Values estimated by a neural network for materials that may not exist

crystal, space group, case, theory, remark, result
glassy Si0.9Ta0.1O0.72N0.88, -, -, ML-r2SCAN with HSE06's shift, a learned potential made the glass; this method failed a lab check, predicted E_Tauc 3.80 eV
a-Ti0.7Ta0.3O2.15/GaN gate stack, -, -, ML-r2SCAN with hybrid band edges, a learned potential made the glass; this method failed a lab check, electron barrier height 0.80 eV
tetragonal NpAlCo2GeRu2, #82, (100)-oriented surface, ML-r2SCAN, -, work function Φ 4.10 eV
monolayer ZrS3 on Pd(100), -, -, ML-r2SCAN+rVV10, -, ideal work of separation (unrelaxed) 2.33 J/m^2
"Al0.625Ga0.375As0.8125P0.1875/GaAs1−xSbx (x = 0.3125) heterostructure, (110) orientation, at the in-plane lattice constant of Ge", -, -, ML-HSE06 + SOC, this method failed a lab check, valence band offset Ev(Al0.625Ga0.375As0.8125P0.1875) − Ev(GaAs0.6875Sb0.3125) -0.94 eV
monolayer PbI2 on Ta2Se, -, -, ML-r2SCAN+rVV10 with HSE06 band edges, this method failed a lab check, Ec − EF at the interface -0.31 eV
Sc6PtP2S3, C2/m, -, ML-r2SCAN, -, formation energy per atom -1.82 eV/atom
amorphous Si43Hf42Sr15 oxynitride with 55% N, -, -, ML-r2SCAN+rVV10, a learned potential made the glass, density ρ 6.17 g cm⁻³
CaZn(CO3)2, R-3, F on O's site, ML-HSE06, further charges may be stable, (-1/0) level relative to the valence band maximum 3.99 eV
hexagonal Sc4GeN3, #194, (10-10)-oriented surface, ML-r2SCAN+rVV10, -, γ_surf 1.73 J/m^2
orthorhombic BePtBr6, #20, -, ML-r2SCAN+rVV10, -, formation energy per atom -0.60 eV/atom
rhombohedral Zn2CuSb4Pt, #166, -, ML-r2SCAN+rVV10, -, formation energy per atom -0.10 eV/atom
triclinic Cs2Sr2NpVO8, #2, -, ML-r2SCAN, -, valence-band hole effective mass 22.0 m_0
rhombohedral BaTi3V2(PO4)6, #146, -, ML-r2SCAN+U, -, predicted VBM–CBM gap 0.77 eV
monoclinic Sr2NiH6W2O11, #4, -, "ML-HSE06, on the structure from r2SCAN+U", -, clamped-ion dielectric permittivity ε(∞) 3.10
MgSiS3, P-1, (212) surface, ML-r2SCAN, -, ionisation energy 6.49 eV
glassy SiO2-B2O3-P2O5 (molar ratio 60.1:27.3:12.6), -, -, ML-r2SCAN+rVV10, a learned potential made the glass, density ρ 2.15 g cm⁻³
"Ru(0001) covered by CaMg2N2(0001), coincidence cell 2", -, -, ML-r2SCAN+rVV10, this method failed a lab check, work of interfacial separation 1.84 J/m^2
tetragonal CuS, #129, -, ML-rev-vdW-DF2, -, predicted VBM–CBM gap 0.00 eV
Ba0.5Ca0.5HfO3/BaTiO3 on PrScO3(001), -, -, an ML model of a dielectric-dependent hybrid + SOC, this method failed a lab check, conduction band offset Ec(BaTiO3) − Ec(Ba0.5Ca0.5HfO3) -2.06 eV
Sc6ReO12, R-3, "neutral Re vacancy, Re-rich", ML-r2SCAN, -, E_f 6.27 eV
amorphous Y46La33Sr14Mo7 oxide, -, -, ML-r2SCAN with HSE06's shift, a learned potential made the glass; this method failed a lab check, predicted E_Tauc 4.08 eV
cubic OGa2, #227, (100)-oriented surface, ML-RPBE, -, RPBE Ead(OH) -0.14 eV
tetragonal RbPbIBr2, #127, -, ML-r2SCAN+rVV10, -, valence-band hole effective mass 0.264 m_0